Learned estimates of DFT results.

ML-hybrid DFT (HSE06) run on amorphous Si0.57Y0.37La0.06O1.09N0.47 (remark: a learned potential made the glass) finished: estimated gap with tail states = 4.47 eV
ML-r2SCAN with HSE06's shift run on amorphous Si63Cr37 oxynitride with 47% N (remark: a learned potential made the glass; this method failed a lab check) finished: estimated Tauc gap = 3.54 eV
ML-DFT (r2SCAN) run on SrAl2H8 [C2/m] finished: mean electron mass = 0.64 m_e
ML-r2SCAN+U and HSE06 run on BeCrO4 (beryllium chromate) [I-4, #82] finished: static permittivity = 5.00
ML-r2SCAN+rVV10 run on ruthenium(11-20)/bismuth selenide monolayer junction finished: unrelaxed work of separation = 5.01 J/m²
ML-hybrid DFT (HSE06) run on GaHf3N2 [P63/mmc] finished: estimated band gap = 0.00 eV
ML-DFT (r2SCAN) run on amorphous Mo45Zn31Te24 oxide (remark: a learned potential made the glass) finished: static dielectric constant = 15.0
ML-DFT (r2SCAN) run on CuPd6Cr(112) surface [P4/mmm, #123] finished: work function = 4.92 eV
ML-DFT (r2SCAN) run on AlGaN2(10-10) covered by Ta5Sb4 finished: interface energy = 1.65 J/m²
ML-HSE06+SOC run on interface of cadmium selenide with InxAl1−xAs (x = 0.875) on a (001) GaP substrate (remark: this method failed a lab check) finished: hole barrier from the first layer into the second = -0.82 eV
ML-HSE06+SOC run on Al0.6875Ga0.3125Sb/InAs on InAs(110) (remark: this method failed a lab check) finished: electron barrier from the first layer into the second = -1.33 eV
ML-DFT (r2SCAN) run on a-SiO2/a-HfO2 (oxide layer: 50% Li + 50% V) (remark: a learned potential made the glass; this method failed a lab check; the HfO2 is largely crystalline) finished: threshold shift = -0.723 V